The ML-estimated shear modulus associated with Fmmm Na₃TaSe₄ is 8.0 GPa.